Neural-network predictions for possibly hypothetical materials:

crystal	symmetry	method	frequency ω of the strongest infrared-active mode [cm⁻¹]
MgCoF4	I41/a	ML-r²SCAN+U and HSE06	389